Estimates, from a fitted model

Columns: ML-estimated bandgap [electron volts]; ML-estimated Debye temperature Θ_D [K]; ML-estimated highest zone-centre phonon frequency [cm⁻¹]; ML-estimated bulk modulus [GPa]
BaGeTe4Hg is 1.2 140 240 23.0
K6Cr2Ge3S2Br20 is 1.7 140 350 14.0
Li3Al5Cd6ZnS16 is 3.6 290 480 53
O$_{4}$PbTe is 3.2 270 760 78
FeCuSe$_{0.23}$O$_{1.77}$ is 1.1 350 650 124
Li5GeAs3 is 1.2 360 410 37.6
CsGeNdS$_{4}$ is 3.3 200 430 24.0
RbGdZnSe3 is 2.9 190 230 29.0
GdH$_{2}$O$_{5}$P is 7.0 430 2500 84
YCr$_{0.09}$Fe$_{0.91}$O$_{3}$ is 2.1 530 660 183
Ba$_{2}$MnNa$_{2}$O$_{2}$Se$_{2}$ is 2.1 230 460 47.5
CrI$_{3}$Na$_{3}$O$_{3}$ is 1.8 190 730 24.2
CaF$_{6}$FeH is 4.1 370 1300 43.6
CeGaN2 is 2.3 450 640 155
Hg0.9Cu0.1I is 1.6 100 190 19.6
CuAl$_{0.8}$Ga$_{0.2}$Te$_{2}$ is 1.8 230 320 53
Sr2Ni0.25Cu0.75TeO6 is 2.8 380 750 126
SrGe$_{0.92}$Mo$_{0.08}$OSe$_{2}$ is 2.3 220 770 36.3
LiBiSe2 is 0.21 200 220 40.4
YH2ClO2 is 6.3 420 2300 66
AgLi$_{2}$Se$_{4}$V is 1.3 160 420 19.3
P$_{0.02}$Bi$_{5.98}$IrO$_{12}$ is 1.0 220 710 69
CuH0.16F1.84 is 3.6 330 1100 66
B$_{5}$BaNaO$_{11}$Ti is 3.2 480 1500 61
CsKTe$_{3}$Zr is 1.2 130 230 15.6
In$_{0.93}$Hg$_{0.07}$TaO$_{4}$ is 4.5 420 840 197
CrCuS$_{4}$ [Cmcm] is 0.70 370 450 80
Te$_{0.7}$S$_{0.3}$ is 1.0 160 270 18.3
LiO$_{3}$PSr [P2$_{1}$/c] is 6.6 420 1000 62
S$_{0.6}$O$_{0.4}$ [P3$_{1}$21] is 3.3 210 870 9.3
K$_{2}$MnO$_{0.06}$S$_{1.94}$ is 2.7 240 360 27.5
Hf$_{2}$O$_{11}$PbTa$_{2}$ is 3.7 380 870 176